Machine-learning estimates, not calculations

Calculations on tetragonal SnO2(100) on cubic Ca3BiN(100) with ML-r2SCAN+rVV10 yield a W_sep of 1.71 J m⁻².

Calculations on cubic MgTe2(100) on tetragonal Y2Ge2O7(001) with ML-r2SCAN+rVV10 yield a W_sep of 1.1 J m⁻².

Calculations on I-4 ZnIn2Te4(100) on Pnnm RuAs2(101) with ML-r2SCAN+rVV10 yield a W_sep of 1.03 J m⁻².

Calculations on Fm-3m Cu(110) on R-3c LaCuO3(01-12) with ML-r2SCAN+rVV10 yield a W_sep of 3.06 J m⁻².

With ML-r2SCAN+rVV10, we obtain for Fm-3m Be2C(111) on Pmn21 AgCu2PS4(010) a W_sep of 0.63 J m⁻².

Calculations on the N-terminated MoN(11−20)–Sc(0001) interface with ML-r2SCAN+rVV10 (remark: this method has passed no lab check, and failed one on pairs that react) yield a W_sep of 5.61 J m⁻².

With ML-r2SCAN+rVV10, we obtain for body-centered cubic Nb(110) on tetragonal Ga2AsP(100) [zincblende (110)] (remark: this method failed a lab check: work of separation) a W_sep of 2.65 J m⁻².

Calculations on Pm-3m TiIr3(110) on I4/mmm KrF2(101) with ML-r2SCAN+rVV10 (remark: this method failed a lab check: work of separation) yield a W_sep of 4.59 J m⁻².

Calculations on hexagonal Zr(10-10) on tetragonal MoB(001) with ML-r2SCAN+rVV10 yield a W_sep of 4.58 J m⁻².

Calculations on tetragonal TiAl3(101) on orthorhombic GeSe(100) with ML-r2SCAN+rVV10 (remark: this method failed a lab check: work of separation) yield a W_sep of 1.94 J m⁻².

With ML-r2SCAN+rVV10, we obtain for hexagonal Cr2AlC(0001) on orthorhombic Cu2GeTe3(101) a W_sep of 3.08 J m⁻².

Calculations on the MoB2(10−14)–Sr(001) interface with ML-r2SCAN+rVV10 (remark: this method has passed no lab check, and failed one on pairs that react) yield a W_sep of 2.17 J m⁻².

Calculations on rhombohedral RbSmSe2(0001) on hexagonal MoS2(0001) with ML-r2SCAN+rVV10 yield a W_sep of 0.31 J m⁻².

With ML-r2SCAN+rVV10, we obtain for P-3m1 MgCl2(0001) on P-31m InSiTe3(0001) a W_sep of 0.19 J m⁻².

Calculations on rhombohedral LaCuO2(11-20) on orthorhombic Ba3P4(100) with ML-r2SCAN+rVV10 yield a W_sep of 0.78 J m⁻².

Calculations on tetragonal TaRu(101) on rhombohedral RbTmO2(10-14) with ML-r2SCAN+rVV10 (remark: this method failed a lab check: work of separation) yield a W_sep of 1.72 J m⁻².